Machine-learning estimates, not calculations

We ran ML-hybrid DFT (HSE06) on the Be–Sb complex (BeC–SbC) in 3C-carborundum and found that its binding energy ((Be_C–Sb_C)^+1 formed from Be_C^0 + Sb_C^+1, energy released on pairing) is 1.17 eV.
We ran ML-hybrid DFT (HSE06) on the Cd–Te complex (CdGa–TeO) in monoclinic gallium sesquioxide and found that its binding energy (neutral defects, energy released on pairing) is 1.3 eV.
We ran ML-hybrid DFT (HSE06) on the Mn–Ni complex (Mn_i–Ni_i) in monoclinic hafnium(IV) oxide and found that its binding energy ((Mn_i–Ni_i)^+6 formed from Mn_i^+4 + Ni_i^+2, energy released on pairing) is -1.44 eV.
When the Ag–Se complex (AgSi–SeO) in α-quartz silicon(IV) oxide (P3221) is calculated with estimated hybrid DFT (HSE06), the binding energy (neutral defects, energy released on pairing) is 4.4 eV.
When the C–Co complex (C_i–Co_i) in diamond cubic elemental silicon is calculated with ML-hybrid DFT (HSE06), the binding energy (neutral defects, energy released on pairing) is 1.56 eV.
When the Sn–O complex (Sn_Al–O_i) in α-aluminum(III) oxide (R-3c) is calculated with ML-predicted hybrid DFT (HSE06), the binding energy ((Sn_Al–O_i)^+2 formed from Sn_Al^+1 + O_i^+1, energy released on pairing) is -0.35 eV.
We ran ML-hybrid DFT (HSE06) on the Ge–O complex (GeB–ON) in h-boron nitride and found that its binding energy (p-type limit, EF = Ev, energy released on pairing) is -1.48 eV.
When S on O's site next to Zn on Ge's site in alpha-quartz GeO2 (P3121) is calculated with estimated hybrid DFT (HSE06), the binding energy ((S_O–Zn_Ge)^-1 formed from S_O^0 + Zn_Ge^-1, energy released on pairing) is 1.94 eV.
When the N–O complex (N_O–O_i) in monoclinic zirconium(IV) oxide (P21/c) is calculated with ML-hybrid DFT (HSE06), the binding energy ((N_O–O_i)^+1 formed from N_O^+1 + O_i^0, energy released on pairing) is 2.19 eV.
We ran surrogate hybrid DFT (HSE06) on Mn on Ga's site next to P on N's site in wurtzite GaN (P63mc) and found that its binding energy ((Mn_Ga–P_N)^+1 formed from Mn_Ga^+1 + P_N^0, energy released on pairing) is 0.81 eV.
We ran estimated hybrid DFT (HSE06) on Au on C's site next to Ge on C's site in C (Fd-3m) and found that its binding energy ((Au_C–Ge_C)^0 formed from Au_C^0 + Ge_C^0, energy released on pairing) is 1.23 eV.
We ran ML-predicted hybrid DFT (HSE06) on the Ca–Mo complex (CaIn–MoIn) in bixbyite diindium trioxide and found that its binding energy ((Ca_In–Mo_In)^+2 formed from Ca_In^-1 + Mo_In^+3, energy released on pairing) is 1.37 eV.